Ag₂Tl₂PuS₄ (C2/m)
functional: ML-r2SCAN
electron effective mass: 7.7 m_e